Machine-learning estimates, not calculations

Calculations on GdAlO3(110) with a HfTe2(0001) overlayer with ML-r2SCAN+rVV10 (remark: this method failed a lab check: work of separation) yield a work of separation of 0.3 J/m².
Calculations on I41md NbAs(001) on I4/mmm SrGa4(103) with ML-r2SCAN+rVV10 yield a work of separation of 2.54 J/m².
With ML-r2SCAN+rVV10, we obtain for tetragonal GeO2(110) with a RbH(100) overlayer a work of separation of 0.63 J/m².
Calculations on ScAlO3(100) with a Mo3Te4(11-20) overlayer with ML-r2SCAN+rVV10 (remark: this method failed a lab check: work of separation) yield a work of separation of 0.6 J/m².
Calculations on ZrS2(0001) with a Mo5Ge3(101) overlayer with ML-r2SCAN+rVV10 (remark: this method failed a lab check: work of separation) yield a work of separation of 1.37 J/m².
With ML-r2SCAN+rVV10, we obtain for La10Si8O3(10-10) with a NbSb2(10-1) overlayer a work of separation of 1.72 J/m².
Calculations on LuMg(100) with a Ti5Se4(110) overlayer with ML-r2SCAN+rVV10 yield a work of separation of 1.77 J/m².
Calculations on Pa-3 CuS2(100) on Ia-3 Pr2O3(100) with ML-r2SCAN+rVV10 (remark: this method failed a lab check: work of separation) yield a work of separation of 1.24 J/m².
Calculations on Al(111) with a SrAg5(0001) overlayer with ML-r2SCAN+rVV10 yield a work of separation of 2.13 J/m².
Calculations on P63/mmc Ru(10-10) on Pna21 MgGeN2(100) with ML-r2SCAN+rVV10 (remark: this method failed a lab check: work of separation) yield a work of separation of 2.79 J/m².
Calculations on MgAl2O4(100) with a Mo2B(001) overlayer with ML-r2SCAN+rVV10 (remark: this method failed a lab check: work of separation) yield a work of separation of 2.7 J/m².
With ML-r2SCAN+rVV10, we obtain for an Al(001)/Li2O(110) stack (remark: this method failed a lab check: a work of adhesion's change between two substrates) a work of separation of 1.46 J/m².
With ML-r2SCAN+rVV10, we obtain for TlI(010) with a Sr3SiO(100) overlayer a work of separation of 0.67 J/m².
Calculations on PdS(101) with a Mo(100) overlayer with ML-r2SCAN+rVV10 (remark: this method failed a lab check: work of separation) yield a work of separation of 3.93 J/m².
Calculations on hexagonal La(0001) with a PdHg(110) overlayer with ML-r2SCAN+rVV10 yield a work of separation of 2.39 J/m².
Calculations on trigonal La2O3(0001) with a Co2MnSi(111) overlayer with ML-r2SCAN+rVV10 (remark: this method failed a lab check: work of separation) yield a work of separation of 2.22 J/m².
With ML-r2SCAN+rVV10, we obtain for a Pt(111)/W-terminated WC(0001) stack (remark: this method has passed no lab check, and failed one on pairs that react) a work of separation of 5.69 J/m².
With ML-r2SCAN+rVV10, we obtain for YMg(110) with a Ti3InN(100) overlayer a work of separation of 2.29 J/m².
Calculations on a Tl(0001)/NiSi(210) stack with ML-r2SCAN+rVV10 (remark: this method has passed no lab check, and failed one on pairs that react) yield a work of separation of 1.5 J/m².
Calculations on Fm-3m HfN(100) on P6/mmm ZrB2(10-11) with ML-r2SCAN+rVV10 yield a work of separation of 2.65 J/m².
Calculations on Zr(0001) on TiO2-ended SrTiO3(001) (cubic perovskite structure) with ML-r2SCAN+rVV10 (remark: this method failed a lab check: a work of adhesion's change between two substrates) yield a work of separation of 2.85 J/m².
Calculations on Ge(100) with an Ag2SO4(011) overlayer with ML-r2SCAN+rVV10 yield a work of separation of 1.1 J/m².
With ML-r2SCAN+rVV10, we obtain for ZrRh3(100) with a cubic TaN(100) overlayer a work of separation of 3.98 J/m².
With ML-r2SCAN+rVV10, we obtain for WSi2(101) with a Sr(0001) overlayer a work of separation of 2.25 J/m².
With ML-r2SCAN+rVV10, we obtain for YCrO3(110) with a Ge2ON2(010) overlayer a work of separation of 2.44 J/m².
With ML-r2SCAN+rVV10, we obtain for Immm CsO(010) on P63/mmc BN(0001) a work of separation of 0.32 J/m².
Calculations on tetragonal MoO2(100) with a Pm(0001) overlayer with ML-r2SCAN+rVV10 yield a work of separation of 3.33 J/m².
Calculations on P4/nmm TaMoN(001) on P63/mmc Ho(0001) with ML-r2SCAN+rVV10 yield a work of separation of 2.59 J/m².
Calculations on Pnma TiB(101) on R-3c MgCO3(10-14) with ML-r2SCAN+rVV10 (remark: this method failed a lab check: work of separation) yield a work of separation of 1.45 J/m².
Calculations on LaPd3(100) with a ZrNi3(10-10) overlayer with ML-r2SCAN+rVV10 yield a work of separation of 3.76 J/m².
Calculations on VIr3(110) with a HfMo2(110) overlayer with ML-r2SCAN+rVV10 yield a work of separation of 6.42 J/m².
Calculations on a Tl(0001)/C49-type TiSi2(111) stack with ML-r2SCAN+rVV10 (remark: this method has passed no lab check, and failed one on pairs that react) yield a work of separation of 1.15 J/m².